Machine-learning estimates for possibly hypothetical materials (not first-principles results)

| Formula | Symmetry | Method | Birefringence Δn |
|---|---|---|---|
| LiBiHgF$_6$ (lithium bismuth mercury fluoride) | P$\bar{3}$1c, no. 163 | ML-r²SCAN | 0.03 |
| Ra$_2$AgF$_8$ (radium silver fluoride) | Pm$\bar{3}$m, no. 221 | ML-HSE | 0.05 |
| LiDySe$_2$ (lithium dysprosium selenide) | R$\bar{3}$m, no. 166 | ML-HSE | 0.22 |
| NbO(AsO$_4$) | P4/n, no. 85 | ML-r²SCAN | 0.09 |
| Sb$_2$S$_7$ | P2$_1$/c, no. 14 | ML-HSE | 0.48 |
| Ca2Al2O5 | Pnma | ML-r²SCAN | 0.02 |
| GaSiO$_3$ | I4$_1$/a, no. 88 | ML-r2SCANh, of the electrons alone, at long wavelengths | 0.02 |
| NbO(SbO$_4$) | Pnma, no. 62 | ML-HSE06, of the electrons alone, at long wavelengths | 0.10 |
| sodium orthotantalate (Na$_3$TaO$_4$) | P2/c, no. 13 | ML-r²SCAN | 0.11 |
| ZnFe$_3$Ag$_7$F$_{19}$ (zinc iron silver fluoride) | Pba2, no. 32 | ML-r2SCAN+U+rVV10 and HSE06 | 0.05 |
| Ba5Ge8O21 | C2/c | ML-PBE0, of the electrons alone, at long wavelengths | 0.02 |
| K$_2$ZnS$_2$ (potassium zinc sulfide) | Ibam, no. 72 | ML-r2SCAN and r2SCAN+rVV10 | 0.18 |